In place of calculations or measurements, all entries below give a machine-learned model's estimate of what the named method would yield. Some random noise has been added.

The ML-r2SCAN meta-GGA value of the work of adhesion (energy per area to part the interface into relaxed surfaces, leaving the impurity where the energy is lower) for ZnAl2O4(001) covered first with 0.93 ML of B and then with Sn(100) (remark: not checked against measurements) is 0.7 J/m².
The ML-r2SCAN+rVV10 prediction for the interfacial work of separation of Co(0001) deposited over B impurities at 1.2e15 cm⁻² on N-terminated MoN(11-20) (remark: this method has passed no lab check, and failed one on pairs that react) is 2.10 J/m².
Note that the ML-r2SCAN meta-GGA relaxed adhesion energy (work per area to split the interface, minimized over which surface keeps the impurity) for the Au(001)/β-gallia-type Ga2O3(010) stack with Al at a dose of 8.0e14 cm^-2 between the layers (remark: not checked against measurements) is 2.36 J/m².
With the ML-r2SCAN+rVV10 functional, the interfacial work of separation for Pd(001)/CdF2(111) with H impurities at 3.2e14 cm⁻² between film and substrate (remark: this method failed a lab check: a work of adhesion's change between two substrates) works out to 0.8 J/m².
Density functional theory with ML-r2SCAN meta-GGA puts the relaxed separation work (lower of the values for leaving the impurity on the film or on the substrate) for Mg(0001) in contact with LaB6(111) across an interface containing 4.2e14 O atoms per square centimetre (remark: not checked against measurements) at about 0.52 J/m².
The separation energy per unit area (after relaxation, impurity kept on the side that minimizes the energy) obtained with ML-r2SCAN+rVV10 for the K(110)/Sc-terminated ScB2(0001) junction incorporating 1.2e15 Zr atoms per square centimetre (remark: this method has passed no lab check, and failed one on pairs that react) is about 1.1 J/m².
For reference, the ML-r2SCAN+rVV10 relaxed separation work for the Zn(0001)/rutile-type TiO2(110) interface with Cr impurities at 1.0e15 cm⁻² (remark: this method failed a lab check: a work of adhesion's change between two substrates) is 2.18 J/m².
For the relaxed interfacial work of separation for the RuAl(110)/B-terminated ZrB2(0001) interface after the addition of Ti at 4.2 atoms per nm² (remark: not checked against measurements), the ML-r2SCAN meta-GGA value is about 2.8 J/m².
Modelling the Y(0001)/ε-TaN-type TaN(10-11) interface after the addition of 1.0e15 F atoms per square centimetre (remark: this method has passed no lab check, and failed one on pairs that react) with ML-r2SCAN+rVV10, one finds that the relaxed work of separation (impurity left on the energetically preferred surface) is 2.4 J/m².
ML-r2SCAN meta-GGA predicts the work of adhesion (energy per area to part the interface into relaxed surfaces, leaving the impurity where the energy is lower) for Bi(0001) deposited over F impurities at 5.8e14 cm⁻² on N-terminated tungsten carbide-type TaN(10-12) (remark: not checked against measurements) to be 0.0 J/m².
Going by ML-r2SCAN meta-GGA, the work of adhesion (energy per area to part the interface into relaxed surfaces, leaving the impurity where the energy is lower) for the In(101)/Nb-terminated Nb2AlC(0001) interface after the addition of H impurities at 1.2e15 cm⁻² (remark: not checked against measurements) should be 0.5 J/m².
If ML-r2SCAN+rVV10 is used for Ti-terminated TiB2(0001) covered first with O at a coverage of 1/2 ML and then with Sr(001) (remark: this method has passed no lab check, and failed one on pairs that react), the resulting film-substrate work of separation (including relaxation, with the impurity remaining on the surface where it is more stable) is about 1.6 J/m².
For an interface holding 0.92 ML of F between Au(111) and B-terminated W2B(001) (remark: not checked against measurements), we find the ML-r2SCAN meta-GGA relaxed interfacial work of separation to be 0.0 J/m².
